{"compound": "Mg3Nb2O8", "space_group": "R-3m", "system": "calculated at 300 K", "method": "ML-r²SCAN", "median group velocity of heat-carrying phonons [km/s]": 3.66}